Estimates, from a fitted model

compound | ML-estimated volume per atom [Å³]
Y2BaO3F2: 15.47
Pd2ZrRe4: 15.66
Tm2Sb: 26.5
KNaLa2Mo4O16: 14.38
ReCa4K2N2Cl8: 23.9
Ir2GaHf: 15.34
Cr2LiF6: 11.11
Ba2Cl2Ni2O12Sm3: 14.55
monoclinic KH6C2Se2NO4 [P2_1/c]: 12.52
CuFe3Tm: 14.87
TeS: 27.7
I2O2Zn3: 22.5
SrCdS2: 24.1
KCeP2H2CO7: 12.96
Ga2CuP2H6O12: 9.45
Ru2CoAl: 13.02
PdCaP2O7: 12.52
ZrTe2O8: 12.31
CsYS2O6: 17.22
K2FeBr0.68Cl3.32: 27.1
Cs2FeSiO4: 18.63
AgSmP3: 19.87
ZnY4K2S8: 24.4
TiMgGe2O7: 11.92